Values estimated by a neural network for real and hypothetical materials

When a V2B3 contact to Si(111), with Ge segregated at the interface is calculated with ML-r2SCAN, the interface energy E_int is 1.63 J/m^2.

When a ScNi2Ga contact to InGaP2(001) is calculated with ML-r2SCAN, the interface energy E_int is -0.24 J/m^2.

When a ScPd2Ga contact to AlSb(001) is calculated with ML-r2SCAN, the interface energy E_int is 0.35 J/m^2.

When La3Se4 on α-Ga2O3(0001) is calculated with ML-r2SCAN, the interface energy E_int is -0.95 J/m^2.

When a TaNi3 contact to Si(110) is calculated with ML-r2SCAN, the interface energy E_int is 0.16 J/m^2.

When a Ti5Te4 contact to ZnS(110) is calculated with ML-r2SCAN, the interface energy E_int is -0.13 J/m^2.

We ran ML-r2SCAN on a TiTe contact to SiGe(110) and found that its interface energy E_int is 0.61 J/m^2.

When a Ti2AlC contact to O-terminated diamond(001) is calculated with ML-r2SCAN, the interface energy E_int is -6.49 J/m^2.

We ran ML-r2SCAN on a Nb3Te contact to Cd2SeTe(001) and found that its interface energy E_int is 0.41 J/m^2.

We ran ML-r2SCAN on a ScPt3 contact to InAs(001) and found that its interface energy E_int is 0.73 J/m^2.

We ran ML-r2SCAN on a Lu contact to c-BN(110) and found that its interface energy E_int is 0.66 J/m^2.

We ran ML-r2SCAN on Nb3Pt on GaN(0001) and found that its interface energy E_int is 0.96 J/m^2.

We ran ML-r2SCAN on Hf2Ga3 on Si(110), with segregated Ge and found that its interface energy E_int is 0.81 J/m^2.

We ran ML-r2SCAN on Ni4B3 on Si(001), with segregated Te and found that its interface energy E_int is 0.99 J/m^2.

We ran ML-r2SCAN on a NbN contact to In2AsP(001) and found that its interface energy E_int is 0.51 J/m^2.

We ran ML-r2SCAN on an ErPt2 contact to F-terminated diamond(110) and found that its interface energy E_int is -3.82 J/m^2.

When Ca5Si3 on AlN(000-1) is calculated with ML-r2SCAN, the interface energy E_int is 1.55 J/m^2.

We ran ML-r2SCAN on a RhGe contact to AlSb(001) and found that its interface energy E_int is 0.38 J/m^2.

When a MoNi4 contact to 6H-SiC(0001) is calculated with ML-r2SCAN, the interface energy E_int is 1.22 J/m^2.

We ran ML-r2SCAN on a Ta3Sb contact to GaN(000-1) and found that its interface energy E_int is 0.49 J/m^2.

We ran ML-r2SCAN on a TiIr contact to ZnTe(001) and found that its interface energy E_int is 0.92 J/m^2.

When Hf5Si3 on AlGaN2(10-10) is calculated with ML-r2SCAN, the interface energy E_int is 0.70 J/m^2.

When a PdCoO2 contact to Si(111), with Be segregated at the interface is calculated with ML-r2SCAN, the interface energy E_int is -4.51 J/m^2.

We ran ML-r2SCAN on a Ti2AlN contact to diamond(001) and found that its interface energy E_int is 1.35 J/m^2.

When a Nb3Sn contact to InGaP2(110) is calculated with ML-r2SCAN, the interface energy E_int is 0.19 J/m^2.

We ran ML-r2SCAN on TiAl2 on GaP(001) and found that its interface energy E_int is 0.72 J/m^2.

When a HfW2 contact to GaN(000-1) is calculated with ML-r2SCAN, the interface energy E_int is -0.71 J/m^2.

When Ni2Ge on 4H-SiC(0001) is calculated with ML-r2SCAN, the interface energy E_int is 1.46 J/m^2.

When a HfSi contact to GaN(10-10) is calculated with ML-r2SCAN, the interface energy E_int is 0.95 J/m^2.

When a ScP contact to CdSe(000-1) is calculated with ML-r2SCAN, the interface energy E_int is -0.23 J/m^2.

When a Fe contact to c-BN(001) is calculated with ML-r2SCAN, the interface energy E_int is 5.07 J/m^2.

When a MgIr2 contact to ZnO(0001) is calculated with ML-r2SCAN, the interface energy E_int is -0.69 J/m^2.